Surrogate-model predictions

According to surrogate r2SCAN+rVV10, Bi2Te3(0001) with a SrAg5(0001) overlayer (remark: this method failed a lab check: work of separation) has an interfacial work of separation of 0.89 J m-2.

According to surrogate r2SCAN+rVV10, Rh(111)/LaScO3(100) (remark: this method failed a lab check: a work of adhesion's change between two substrates) has an interfacial work of separation of 1.64 J m-2.

At the surrogate r2SCAN+rVV10 level, Ag2F(10-10) with a Cr(100) overlayer shows an interfacial work of separation of 2.88 J m-2.

At the surrogate r2SCAN+rVV10 level, Pmmn RuB2(100) on P6/mmm ThIr5(0001) shows an interfacial work of separation of 5.25 J m-2.

According to surrogate r2SCAN+rVV10, Al(100) with a Sb2Te(0001) overlayer has an interfacial work of separation of 0.7 J m-2.

According to surrogate r2SCAN+rVV10, Ca2Al2O5(010) with a Gd3GaO6(110) overlayer has an interfacial work of separation of 2.08 J m-2.

At the surrogate r2SCAN+rVV10 level, TaGe2(10-10) with an Yb(111) overlayer shows an interfacial work of separation of 2.45 J m-2.

At the surrogate r2SCAN+rVV10 level, Rh(111) with a V(111) overlayer shows an interfacial work of separation of 5.74 J m-2.

According to surrogate r2SCAN+rVV10, CaMoO4(101) with a Ti(10-10) overlayer (remark: this method failed a lab check: work of separation) has an interfacial work of separation of 2.54 J m-2.

At the surrogate r2SCAN+rVV10 level, Pt3Sn(111) on GaPO4(01−12) (berlinite structure) (remark: this method failed a lab check: a work of adhesion's change between two substrates) shows an interfacial work of separation of 0.89 J m-2.

According to surrogate r2SCAN+rVV10, RbCaF3(100) with a HfRu(100) overlayer (remark: this method failed a lab check: work of separation) has an interfacial work of separation of 1.45 J m-2.

At the surrogate r2SCAN+rVV10 level, HfS3(001) with a Ni3P(110) overlayer (remark: this method failed a lab check: work of separation) shows an interfacial work of separation of 0.84 J m-2.